Surrogate-model predictions

At the surrogate HSE06 level, a Ga-on-Si substitution next to vanadium at an interstitial site in 4H-silicon carbide shows a binding energy E_b (> 0 is attractive) for neutral pair from neutral constituents of 2.93 eV.